Approximate values from a learned model for possibly hypothetical materials (not simulated directly).

rhombohedral BaSn(BO$_3$)$_2$ (R$\bar{3}$)
functional: ML-r2SCAN meta-GGA
mean polar LO phonon energy: 49.0 meV

triclinic C$_{14}$H$_{10}$O$_4$Sn (P$\bar{1}$)
functional: ML-r2SCAN meta-GGA
mean polar LO phonon energy: 33.1 meV